Estimated by a model fitted to DFT

β-Si3N4, C_Si substitutional defect in the first coordination shell of P at a site normally held by N | estimated HSE06 (remark: shallow levels aren't counted) | (-2/-4) level measured from the valence band maximum 5.48 eV
wurtzite GaN, S on N's site next to Ta on Ga's site | ML-estimated HSE06 | energy released by the reaction S_N(+1) + Ta_Ga(+1) → S_N–Ta_Ga(+2) -0.5 eV
monoclinic HfO2, Ca on Hf's site next to Na on Hf's site | ML-HSE06 | binding energy associated with Ca_Hf(-2) + Na_Hf(-3) → Ca_Hf–Na_Hf(-5) -1.16 eV
bixbyite In2O3 (space group Ia-3), Ti on In's site next to W on In's site | ML-HSE06 | energy gain upon Ti_In(+1) + W_In(+3) → Ti_In–W_In(+4) -0.75 eV
wurtzite AlN (space group P63mc), Hf on Al's site next to interstitial vanadium (V, which isn't a vacancy) | surrogate hybrid DFT (HSE06) (remark: shallow levels aren't counted) | E$_c$ − ε(+4/+3) 4.64 eV
tungstenite (WS2) (space group P63/mmc), Ga_W-Na_i complex | surrogate HSE06 | E_B (neutral) 2.03 eV
Hf0.5Zr0.5O2 in hafnia's polar orthorhombic form, with Hf and Zr in alternate (001) planes, Al on Hf's site next to Sb on Zr's site | ML-estimated HSE06 | equilibrium binding energy at the conduction band's bottom 0.03 eV
diamond, first-neighbour pair formed by the H interstitial and B on the C sublattice | estimated HSE06 | binding energy of the neutral pair 3.61 eV
MgO (space group Fm-3m), nearest-neighbour configuration of the O vacancy and Be occupying one Mg site | ML-HSE06 | binding energy with pair and constituents neutral 0.21 eV
Cu2O, Ge_i with charge 0, cuprite | ML-estimated r2SCAN | migration barrier 0.54 eV
SiO2 (space group P3221), migration of interstitial arsenic, α-quartz, charge +3 | surrogate r2SCAN | activation energy for migration 0.75 eV
β-Ga2O3, nearest-neighbor pair of substitutional Lu on the Ga sublattice and As on the O site | surrogate HSE06 | fixed-charge binding energy for As_O(-1) + Lu_Ga(0) → As_O–Lu_Ga(-1) -0.31 eV
fluorite CaF2, complex of Si occupying one Ca site and a single O atom replacing F at nearest-neighbour separation | ML-estimated HSE06 (remark: shallow levels aren't counted) | thermodynamic +1/-1 level above the valence band 7.23 eV
theta-Al2O3, substitutional Sr on the Al sublattice beside Mg replacing an Al atom | ML-HSE06 | association energy for Mg_Al(-1) + Sr_Al(+1) → Mg_Al–Sr_Al(0) 0.84 eV
zinc-blende GaP, substitutional Si on the Ga sublattice beside substitutional Fe on the Ga sublattice | ML-predicted HSE06 | reaction energy gain for Fe_Ga(0) + Si_Ga(+1) → Fe_Ga–Si_Ga(+1) 0.06 eV
wurtzite ZnO, +1 state of the interstitial Fe atom | ML-estimated r2SCAN | long-range migration barrier 0.46 eV
orthorhombic Si2N2O, As on Si's site next to Zn on Si's site | ML-predicted HSE06 (remark: shallow levels aren't counted) | position of the 0/-1 level above the VBM 1.42 eV
4H-SiC, C-site Sn with an adjacent C vacancy with charge -2 | surrogate HSE06 | rate-limiting migration barrier 4.6 eV
molybdenite (MoS2) (space group P63/mmc), nearest-neighbor pair of a Fe atom at an interstitial site and interstitial Fe | ML-predicted HSE06 (remark: shallow levels aren't counted) | ε(+1/0) − E_V 1.29 eV
rhombohedral LaAlO3, Cr(i) carrying total charge +2 | surrogate HSE06 | migration enthalpy 1.51 eV
h-BN, K atom at an interstitial site beside interstitial K | ML-HSE06 (remark: shallow levels aren't counted) | position of the +2/0 level above the VBM 3.64 eV
CuAu-I ordered InGaAs2 (space group P-4m2), nearest-neighbour configuration of the Ag_Ga substitutional defect and one Cu atom in place of a host Ga atom, an ordered alloy | estimated HSE06 | binding energy (positive if they attract) (between neutral defects) 0.26 eV
zinc-blende ZnS, Cl-on-S substitution and In at a site normally held by Zn side by side | estimated HSE06 (remark: shallow levels aren't counted) | ε(+2/+1) above the valence band maximum 2.47 eV
crystalline InGaZnO4, with Ga and Zn ordered in rows, lanthanum on the gallium site paired with substitutional strontium on the zinc sublattice | surrogate HSE06 | binding energy at E_F = the valence band's top -0.04 eV
ZnTe (space group F-43m), interstitial Ga in the -1 charge state, zinc-blende | estimated HSE06 | energy barrier for diffusion (excluding formation) 0.82 eV
bixbyite Sc2O3, Ni at an interstitial site and N on the O sublattice side by side | ML-HSE06 | binding energy (attraction positive) for N_O(0) + Ni_i(+2) → N_O–Ni_i(+2) 0.81 eV
monoclinic ZrO2, nearest-neighbor pair of an O vacancy and an As_O substitution | ML-estimated HSE06 | binding energy (positive if they attract) (between neutral defects) 2.73 eV
rutile TiO2, interstitial Bi atom [+5] | ML-predicted HSE06 | long-range migration barrier 1.83 eV
zinc-blende GaAs (space group F-43m), Si at a site normally held by As immediately neighbouring Ge at a site normally held by Ga | ML-estimated HSE06 | binding energy for E_F pinned at the valence band's top 0.58 eV
germanium, +2 state of Hf_int | surrogate HSE06 | migration barrier 1.53 eV
zinc-blende InP, Lu_In-Sr_In pair | surrogate HSE06 | complex binding energy with E_F at the valence band's top 0.07 eV
diamond cubic Si (space group Fd-3m), interstitial Li next to interstitial Si | ML-estimated HSE06 | neutral-state association energy 1.2 eV